Source of all values: a machine-learned model estimating the named method's output, not calculations or measurements. Some random noise has been added.

Next is Pt(111) bonded to Pt-ended PtCoO₂(0001) with fluorine at an areal density of 12.5 nm^-2 in between (remark: not checked against measurements), where ML-predicted r2SCAN puts the separation energy per unit area (after relaxation, impurity kept on the side that minimizes the energy) at about 1.5 J m-2.
In the case of the Ag(111)/C-ended WC(0001) interface with 5.9 sulfur atoms per square nanometre (remark: not checked against measurements), the work of separation after relaxation from ML-predicted r2SCAN is about 0.5 J m-2.
The ML-predicted r2SCAN value of the interfacial segregation energy (energy at the preferred interface site, taking the semiconductor interior as zero) for phosphorus at a site normally held by Si at the interface that Si(111) forms with V₃Ge (relaxed from COD 1538974) (remark: an idealized interface) is -0.81 eV.
We consider the Sn3V complex in α-Ge (remark: all defects neutral), for which the ML-predicted HSE06 total vacancy-dopant binding energy is 1.7 eV.
ML-predicted HSE06 predicts the complex binding energy (positive if bound) for neutral defects for the Ru–F complex (Ru(Ga)–F(i)) in CuAu-I ordered InGaAs2 (modeled as an ordered alloy) to be 1.0 eV.
This section concerns a defect pair of Se replacing Si and Cr replacing Ge in zincblende SiGe (ordered alloy phase), whose Eb for neutral pair from neutral constituents (isolated defects minus complex) in ML-predicted HSE06 is about 1.9 eV.
Going by ML-predicted HSE06, the complex binding energy for neutral defects (positive if bound) for the H–Ta complex (H_i–Ta_i) in zinc-blende aluminum arsenide (F-43m, No. 216) should be about 2.2 eV.
Turning to the Mo(110)-on-Co-ended CoSi(111) interface carrying 0.79 ML of chromium (remark: this method has passed no lab check, and failed one on pairs that react), the ML-predicted r2SCAN+rVV10 relaxed work of separation (impurity left on the energetically preferred surface) amounts to about 4.9 J m-2.
The ML-predicted r2SCAN number for the dopant segregation energy of the sodium interstitial where Ta₅Si₃ (relaxed from COD 1528331) meets SiGe(100) (remark: an idealized interface) is about -1.68 eV.
Next is the ($\mathrm{Pd_{i}}$–$\mathrm{C_{F}}$) defect complex in calcium fluoride (CaF$_2$) (Fm$\bar{3}$m, cubic), where ML-predicted HSE06 puts the binding energy (positive if they attract) (between neutral defects) at 5.20 eV.
The entry for a Li dopant on a Zr site paired with a vanadium interstitial in monoclinic ZrO2 records the ML-predicted HSE06 binding energy (positive if they attract) (between neutral defects) as about 7.5 eV.
As for the CuZn(110)/baddeleyite-type HfO₂(111) interface with 12.3 atoms/nm² of chlorine (remark: not checked against measurements), the relaxed film-substrate work of separation with ML-predicted r2SCAN comes out at 0.43 J m-2.
For the relaxed adhesion energy (work per area to split the interface, minimized over which surface keeps the impurity) of Sr(001)/Ti-ended Ti₅Si₃(0001) with 4.9 hydrogen atoms per square nanometre between film and substrate (remark: not checked against measurements), ML-predicted r2SCAN yields about 1.14 J m-2.
